Learned estimates of DFT results for real and hypothetical materials (not first-principles results).

Compound & Symmetry & Case & Functional & Work function [eV] \\
\hline
Ba2ZnAl7 & P-4m2 & (113) surface plane & ML-DFT (r2SCAN) & 3.52 \\
Y2Cu2Zn & P4/mbm & (211) surface & ML-DFT (r2SCAN) & 3.39 \\
Ru4Ni3 & Immm & (017) surface plane & ML-DFT (r2SCAN) & 5.04 \\
Zr2MnGa3 & Cmcm & (131) surface plane & ML-DFT (r2SCAN) & 4.16 \\
TaNbWMo & F-43m & (100) surface plane & ML-DFT (r2SCAN) & 3.67 \\
In2Cu & C2/m & (001) surface plane & ML-r²SCAN+rVV10 & 4.17 \\
La6Ag2In & Immm & (112) surface plane & ML-DFT (r2SCAN) & 3.06 \\
BaSr2Nb2Ga4O3 & P3 & (0001) surface plane & ML-r²SCAN+rVV10 & 2.24 \\